Estimated by a model fitted to DFT

Q: What does ML-r2SCAN+rVV10 give for a film of cubic Co2MnSi(110) on tetragonal TiAl3(001)?
A: The work of separation per unit area is 4.1 J/m².

Q: What does ML-r2SCAN+rVV10 give for a film of hexagonal BaAg5(10-10) on orthorhombic ScAlO3(100) (remark: this method failed a lab check: work of separation)?
A: The work of separation per unit area is 1.1 J/m².

Task: estimate the ML-r2SCAN+rVV10 result for a film of face-centered cubic Au(110) on tetragonal BaWO4(001) (remark: this method failed a lab check: work of separation).
Answer: work of separation per unit area 0.6 J/m²

Q: What does ML-r2SCAN+rVV10 give for Imma Zn2SnO4(010) [spinel (110)] on Pn-3m Cu2O(110)?
A: The work of separation per unit area is 1.6 J/m².

Q: What does ML-r2SCAN+rVV10 give for Fm-3m Rh2P(100) on I-4 Ni3P(100)?
A: The work of separation per unit area is 4.1 J/m².

Task: estimate the ML-r2SCAN+rVV10 result for Rh(001) on MgB-ended MgB2(10−14) (aluminium diboride structure) (remark: this method has passed no lab check, and failed one on pairs that react).
Answer: interface separation energy 4.1 J/m²

Task: estimate the ML-r2SCAN+rVV10 result for Au(001)/Ta3N5(110) (remark: this method failed its lab check).
Answer: interface separation energy 1.1 J/m²

Q: What does ML-r2SCAN+rVV10 give for a film of cubic Laves phase MgCu2(110) on ε-Cu15Si4(110)?
A: The work of separation per unit area is 3.3 J/m².

Task: estimate the ML-r2SCAN+rVV10 result for a film of B2 YbIn(111) on body-centered cubic K(110).
Answer: work of separation per unit area 1 J/m²

Task: estimate the ML-r2SCAN+rVV10 result for a film of orthorhombic YAlO3(001) on cubic PbS(110).
Answer: work of separation per unit area 0.8 J/m²

Task: estimate the ML-r2SCAN+rVV10 result for a film of hexagonal PdTe(0001) on cubic GaAs(111)B (remark: this method failed a lab check: work of separation).
Answer: work of separation per unit area 1.9 J/m²

Task: estimate the ML-r2SCAN+rVV10 result for a film of cubic TaN(100) on trigonal BaMg2P2(0001) (remark: this method failed a lab check: work of separation).
Answer: work of separation per unit area 1.2 J/m²

Task: estimate the ML-r2SCAN+rVV10 result for a film of orthorhombic BaAg2(011) on tetragonal Sn(100).
Answer: work of separation per unit area 1.1 J/m²

Task: estimate the ML-r2SCAN+rVV10 result for a film of face-centered cubic Ac(110) on orthorhombic Hf3AlN(001).
Answer: work of separation per unit area 2.2 J/m²

Q: What does ML-r2SCAN+rVV10 give for a film of antifluorite Rh2P(110) on face-centered cubic Pt(111)?
A: The work of separation per unit area is 3.4 J/m².

Task: estimate the ML-r2SCAN+rVV10 result for a film of B2 TbZn(110) on cubic LaZn(110).
Answer: work of separation per unit area 2 J/m²